The numbers that follow are not calculations or measurements: all are machine-learned estimates of what the specified method would give. Some random noise has been added.

This section concerns NiAl(110) on V₂C(111) with carbon at 9.7 atoms per nm² where the two meet (remark: this method has passed no lab check, and failed one on pairs that react), whose relaxed adhesion energy (work per area to split the interface, minimized over which surface keeps the impurity) in ML-predicted r²SCAN+rVV10 is about 2.90 J/m^2.
Note on Sb(0001) on B-ended ScB₂(11-21) with 1.67 ML of titanium trapped beneath the film (remark: this method has passed no lab check, and failed one on pairs that react): separation energy per unit area (after relaxation, impurity kept on the side that minimizes the energy) with ML-predicted r²SCAN+rVV10 is 2.39 J/m^2.
In ML-predicted r2SCAN, the relaxed separation work associated with the interface between CuAu(101) and ZnF₂(110) containing a sheet density of 1.1e15 fluorine atoms per cm² (remark: not checked against measurements) is 0.68 J/m^2.
With ML-predicted r2SCAN, the work of adhesion (energy per area to part the interface into relaxed surfaces, leaving the impurity where the energy is lower) for the Au(001)/β-gallia-structured Ga₂O₃(010) stack with a sheet density of 1.0e15 manganese atoms per cm² between the layers (remark: not checked against measurements) is 2.3 J/m^2.
According to ML-predicted r2SCAN, the film-substrate work of separation (including relaxation, with the impurity remaining on the surface where it is more stable) for Rh(111) deposited over an amount of chlorine equivalent to 2/3 ML on YF₃(010) (remark: not checked against measurements) equals 0.2 J/m^2.
Property: work of adhesion (energy per area to part the interface into relaxed surfaces, leaving the impurity where the energy is lower); system: a film of Al(111) on β-silicon nitride-structured Si₃N₄(10-10) with oxygen at a coverage of 3/4 ML at the interface (remark: this method failed its lab check); ML-predicted r²SCAN+rVV10 value: about 3.7 J/m^2.
